Estimated by a model fitted to DFT

- Hf3Si2(100)/SbI3(10-11) junction: estimated r²SCAN+rVV10 (remark: this method failed a lab check: work of separation) work of separation 2.6 J/m²
- cubic TaN(100)/TaSe3(10-2) junction: estimated r²SCAN+rVV10 work of separation 1.4 J/m²
- Im-3m W(110) on P-31m CaSb2O6(10-11): estimated r²SCAN+rVV10 (remark: this method failed a lab check: work of separation) work of separation 2.7 J/m²
- cubic TaN(100)/RuAl(111) junction: estimated r²SCAN+rVV10 work of separation 4.3 J/m²
- CaMg2N2(0001)/Tl2PtCl6(111) junction: estimated r²SCAN+rVV10 work of separation 0.9 J/m²
- Ni3Si(110)/CaTi2O4(001) junction: estimated r²SCAN+rVV10 work of separation 2.4 J/m²
- V2C(110)/Cd2GeAs4(001) junction: estimated r²SCAN+rVV10 (remark: this method failed a lab check: work of separation) work of separation 3.4 J/m²
- hexagonal NbN(10-11)/Y3Ge4(001) junction: estimated r²SCAN+rVV10 work of separation 3.1 J/m²
- SmRh(100)/PbCl2(100) junction: estimated r²SCAN+rVV10 (remark: this method failed a lab check: work of separation) work of separation 1.8 J/m²
- Sr(10-10)/Dy(0001) junction: estimated r²SCAN+rVV10 work of separation 1.3 J/m²
- Pb(001) on TaN(10−11) (ε-TaN structure): estimated r²SCAN+rVV10 (remark: this method has passed no lab check, and failed one on pairs that react) work of separation 1.4 J/m²
- SiTe2(10-10)/PrH2(111) junction: estimated r²SCAN+rVV10 work of separation 1.4 J/m²
- P63/mmc Pm(0001) on R-3m RbLuSe2(11-20): estimated r²SCAN+rVV10 (remark: this method failed a lab check: work of separation) work of separation 1.2 J/m²
- CoAl(110) on CaF2(111) (fluorite structure): estimated r²SCAN+rVV10 (remark: this method failed a lab check: a work of adhesion's change between two substrates) work of separation 0.4 J/m²
- P63/mmc Na3As(10-10) on R-3 ZnTiO3(0001): estimated r²SCAN+rVV10 work of separation 1.7 J/m²
- β-W(100)/ZrB12(110) junction: estimated r²SCAN+rVV10 work of separation 5.7 J/m²